Surrogate-model predictions

[estimated r2SCAN+rVV10] tetragonal Sn(101) on hexagonal ZrB2(10-11): work of separation = 2.07 J/m²
[estimated r2SCAN+rVV10] tetragonal NbTe4(100) on rhombohedral Sr2NBr(0001) (remark: this method failed a lab check: work of separation): work of separation = 0.21 J/m²
[estimated r2SCAN+rVV10] tetragonal Fe2B(101) on orthorhombic LaRh(010): work of separation = 2.55 J/m²
[estimated r2SCAN+rVV10] hexagonal BaNiO3(10-10) on rhombohedral CaPdF6(11-20): work of separation = 0.9 J/m²
[estimated r2SCAN+rVV10] hexagonal NbN(10-12) on tetragonal AgGaS2(101) (remark: this method failed a lab check: work of separation): work of separation = 2.92 J/m²
[estimated r2SCAN+rVV10] hexagonal Ti2AlC(0001) on hexagonal BaAg5(11-21): work of separation = 2.68 J/m²
[estimated r2SCAN+rVV10] cubic ZrOS(110) on rock-salt LiF(100): work of separation = 0.59 J/m²
[estimated r2SCAN+rVV10] R-3c LaAlO3(01-12) on I41/a BaMoO4(001): work of separation = 0.97 J/m²